Rough figures, taken from calculations and perturbed at random

When the Nb-Y pair (Nb_Hf–Y_Hf) in m-hafnium(IV) oxide is calculated with approximate DFT-HSE06, the binding energy (positive if they attract) (Nb_Hf(0) + Y_Hf(-1) → Nb_Hf–Y_Hf(-1)) is 0.07 eV.
We ran approximate DFT-HSE06 on the Al-vacancy pair (Al_Ga–V_Ga) in gallium mononitride and found that its transition level above valence band (-2/-3) is 2.38 eV.